{"compound": "Ag2BeSnS4", "space_group": "Pmn21", "system": "(010) surface, from the bulk band edges", "method": "ML-HSE", "ionization potential [eV]": 5.95}
{"compound": "Ge1 N2 Zn2", "space_group": "P3m1", "system": "temperature: 300 K", "method": "ML-r²SCAN", "isotopically pure lattice thermal conductivity [W/(m K)]": 6.6}
{"compound": "Sc3Al2Ag3Au", "space_group": "C2/m", "method": "ML-r²SCAN", "plasma frequency [eV]": 3.42}
{"compound": "TbHg(100) contact on cubic ZnS(110)", "method": "ML-r2SCAN+rVV10 with HSE06 band edges", "remark": "this method failed a lab check; 4f levels left out", "electron barrier [eV]": 0.97}
{"compound": "glassy Al–B–Zr–O–N (42.7 at.% Al, 2.4 at.% B, 2.4 at.% Zr, 13.1 at.% O and 39.4 at.% N)", "method": "ML-r²SCAN", "remark": "a learned potential made the glass", "static dielectric constant": 10.7}
{"compound": "amorphous H53C27La9O11 at 2.329 g/cm³", "method": "ML-r2SCAN+rVV10", "remark": "a learned potential made the glass", "Young's modulus [GPa]": 147}
{"compound": "Pt3Zn on SiGe(110)", "method": "ML-r²SCAN", "interface energy [J/m²]": -1.37}
{"compound": "Ti-Co-Ni-In compound TiCoNiIn", "space_group": "F-43m", "method": "ML-r²SCAN", "energy of formation [eV per atom]": -0.32}
{"compound": "ZrSe3 monolayer on a Ta(100) electrode", "method": "ML-r2SCAN+rVV10 with HSE06 band edges", "remark": "this method failed a lab check", "electron barrier [eV]": 0.14}
{"compound": "As1 Ga1 O5 Si1", "space_group": "P1", "system": "vanadium incorporated on the Si sublattice", "method": "ML-HSE", "remark": "further charges may be stable", "transition level above valence band (+1/0) [eV]": 1.57}
{"compound": "glassy MoSiB (atomic ratio Mo:Si:B = 9:75:16)", "method": "ML-r²SCAN", "remark": "a learned potential made the glass", "formation energy [eV/atom]": 0.26}
{"compound": "Be10 N2 O7", "space_group": "P3m1", "method": "ML-r²SCAN", "static permittivity": 7.6}
{"compound": "tantalum molybdenum carbide (Ta5Mo2C8)", "space_group": "I4/mmm", "method": "ML-r²SCAN", "plasma frequency [eV]": 5.03}
{"compound": "nickel boride (NiB2)", "space_group": "P6/mmm", "system": "B vacancy diffusion, path: the easiest", "method": "ML-r2SCAN on a learned potential's paths", "migration barrier [eV]": 0.92}
{"compound": "MgSn3Se4", "space_group": "P4/mmm", "method": "ML-r2SCAN+rVV10", "remark": "without LO-TO splitting", "top optical phonon [cm⁻¹]": 196}
{"compound": "Na(110) in contact with TiO2(100) (rutile type)", "method": "ML-r2SCAN+rVV10 with HSE06 band edges", "electron barrier [eV]": 0.17}
{"compound": "ScPd/H-terminated diamond(001) Schottky contact", "method": "ML-r²SCAN", "interface energy [J/m²]": 1.40}
{"compound": "Al0.3125Ga0.6875As0.4375Sb0.5625/In0.5Ga0.5Sb on GaAs(001)", "method": "ML-HSE06 + spin-orbit coupling", "remark": "this method failed a lab check", "electron barrier from the first layer into the second [eV]": -0.40}
{"compound": "IO2F", "space_group": "P212121", "method": "ML-r2SCAN and r2SCAN+rVV10", "static permittivity": 12.2}
{"compound": "magnesium titanium palladium antimonide (MgTiPd2Sb2)", "space_group": "I-42d", "method": "ML-r²SCAN", "energy of formation [eV per atom]": -0.71}
{"compound": "Al1 P1 Si6", "space_group": "R3m", "system": "C incorporated on the P sublattice, under the most favorable growth conditions for the defect", "method": "ML-r2SCAN with HSE06 band edges", "remark": "further charges may be stable", "formation energy with Fermi level in mid gap [eV]": 1.34}
{"compound": "manganese palladium chloride (MnPdCl4)", "space_group": "R-3", "method": "ML-r2SCAN+U", "energy of formation [eV per atom]": -1.09}
{"compound": "Fe12 Ga10 In1 Nb8 Ru1", "space_group": "P3m1", "method": "ML-r²SCAN", "energy of formation [eV per atom]": -0.18}
{"compound": "InGaAs (In content 25%)/InGaP (In content 43.75%), strained to GaAs (110)", "method": "ML-HSE06 + spin-orbit coupling", "remark": "this method failed a lab check", "hole barrier from the first layer into the second [eV]": 0.60}